{"formula": "SnGeTe2", "sg": "Pm", "case": "Sb on Te's site", "xc": "an ML model of the study of a defect (r2SCAN+rVV10, against HSE06's band edges)", "remark": "further charges may be stable", "formation energy of the defect with the Fermi level at mid-gap, under growth conditions that favour it [eV]": 0.19}
{"formula": "monoclinic AlCa2GeP", "sg": "P21/m", "case": "Ca vacancy, at the chemical potential limit most favorable to the defect", "xc": "ML-r2SCAN with HSE06 band edges", "remark": "further charges may be stable", "formation energy with the Fermi level at midgap [eV]": 2.37}
{"formula": "MgV2O6", "sg": "C2/m", "case": "Mo on V's site", "xc": "an ML model of the study of a defect (r2SCAN, against HSE06's band edges)", "remark": "further charges may be stable", "formation energy of the defect with the Fermi level at mid-gap, under growth conditions that favour it [eV]": -0.49}
{"formula": "monoclinic CdAg2GeTe2S2", "sg": "C2", "case": "substitutional F on the S site, at the chemical potential limit most favorable to the defect", "xc": "ML-r2SCAN with HSE06 band edges", "remark": "further charges may be stable", "formation energy with the Fermi level at midgap [eV]": 1.09}